Estimates, from a fitted model

# ML-estimated modulus of compression [gigapascals]; ML-estimated highest phonon frequency [cm⁻¹]; ML-estimated melting temperature T_m [kelvin]; ML-estimated volume per atom [Å³]
Mn(BrO3)2: 21.5 900 539 15.12
V1.6P0.4O5: 66 1200 993 12.66
Al0.97V0.03F3: 40.6 710 1174 11.15
SrTm3H11: 68 1500 1249 10.27
Cd3V4H12O20: 44.7 2500 740 10.61
Sr0.95Fe0.05O: 97 320 2266 16.90
Y3Fe5S12: 63 390 1413 19.79
K2P2PdO7: 35.6 1100 1059 15.28